| Formula | Theory | Remark | Electron barrier [eV] |
|---|---|---|---|
| hexagonal Hf(0001)/HfGa$_{2}$(001) [Fddd] | ML-r2SCAN+rVV10 with HSE06 band edges | this method failed a lab check | 0.67 |
| P4/mmm MnPt(110) on I-42d AgInS2(110) | ML-r2SCAN+rVV10 with HSE06 band edges | this method failed a lab check | -0.04 |
| orthorhombic Cu$_{3}$Sn(021)/cubic MgO(100) | ML-r2SCAN+rVV10 with HSE06 band edges | this method failed a lab check | 3.67 |
| hexagonal Ti(10$\bar{1}$0)/rhombohedral GaBO$_{3}$(10$\bar{1}$1) | ML-r2SCAN+rVV10 with HSE06 band edges | this method failed a lab check | 1.39 |
| Pm-3m AuZn(110) on Pa-3 PtP2(100) | ML-r2SCAN+rVV10 with HSE06 band edges | this method failed a lab check | 1.03 |
| tetragonal Ti$_{5}$Si$_{4}$(001)/cubic ZrO$_{2}$(111) | ML-r2SCAN+rVV10 with HSE06 band edges | this method failed a lab check | 1.03 |
| hexagonal V$_{2}$AlC(0001)/orthorhombic CsCuO(110) | ML-r2SCAN+rVV10 with HSE06 band edges | this method failed a lab check | 1.63 |
| hexagonal WN(10$\bar{1}$0)/rhombohedral LaAlO$_{3}$(11$\bar{2}$0) | ML-r2SCAN+rVV10 with HSE06 band edges | this method failed a lab check | 1.39 |
| hexagonal Pt$_{2}$Si$_{3}$(0001)/cubic HfO$_{2}$(111) | ML-r2SCAN+rVV10 with HSE06 band edges | this method failed a lab check | 1.37 |
| cubic ScS(100)/trigonal Ge$_{2}$Sb$_{2}$Te$_{5}$(0001) | ML-r2SCAN+rVV10 with HSE06 band edges | this method failed a lab check | -0.24 |
| hexagonal WC(11$\bar{2}$0)/cubic NbRuSb(110) | ML-r2SCAN+rVV10 with HSE06 band edges | this method failed a lab check | 0.36 |
| trigonal Co$_{2}$AlSi$_{2}$(11$\bar{2}$0)/trigonal SiO$_{2}$(01$\bar{1}$1) | ML-r2SCAN+rVV10 with HSE06 band edges | this method failed a lab check | 3.57 |
| cubic LaMg$_{3}$(100)/rhombohedral SnSb$_{2}$Te$_{4}$(0001) | ML-r2SCAN+rVV10 with HSE06 band edges | this method failed a lab check | -0.09 |
| P4/nmm ZrSiS(001) on Fm-3m BaF2(110) | ML-r2SCAN+rVV10 with HSE06 band edges | this method failed a lab check | 4.91 |
| cubic Au(100)/tetragonal LaCuOS(001) | ML-r2SCAN+rVV10 with HSE06 band edges | this method failed a lab check | 2.23 |
| TiSi$_{2}$(010) [Fddd]/tetragonal Ba$_{2}$HfS$_{4}$(001) | ML-r2SCAN+rVV10 with HSE06 band edges | this method failed a lab check | -0.62 |
| hexagonal BaAg$_{5}$(10$\bar{1}$0)/orthorhombic RuAl$_{2}$(111) | ML-r2SCAN+rVV10 with HSE06 band edges | this method failed a lab check | 0.92 |
| cubic Mo$_{3}$Al$_{2}$C(100)/trigonal BeF$_{2}$(10$\bar{1}$1) | ML-r2SCAN+rVV10 with HSE06 band edges | this method failed a lab check | 3.28 |
| P4/mmm MnPt(001) on Fm-3m KF(100) | ML-r2SCAN+rVV10 with HSE06 band edges | this method failed a lab check | 2.46 |
| P6222 NbGe2(10-10) on R-3m Sb2Te3(0001) | ML-r2SCAN+rVV10 with HSE06 band edges | this method failed a lab check | -0.16 |
| orthorhombic V$_{6}$Si$_{5}$(110)/rhombohedral Sr$_{3}$V$_{2}$O$_{8}$(01$\bar{1}$2) | ML-r2SCAN+rVV10 with HSE06 band edges | this method failed a lab check | 0.83 |
| hexagonal Ho(0001)/tetragonal ZnSnSb$_{2}$(110) | ML-r2SCAN+rVV10 with HSE06 band edges | this method failed a lab check; 4f levels left out | 0.20 |
| hexagonal Ti$_{3}$Al(0001)/orthorhombic AgCd$_{2}$GaS$_{4}$(010) | ML-r2SCAN+rVV10 with HSE06 band edges | this method failed a lab check | 0.33 |
| Pnma NiGe(101) on Pm-3m Sr3BiN(110) | ML-r2SCAN+rVV10 with HSE06 band edges | this method failed a lab check | 0.67 |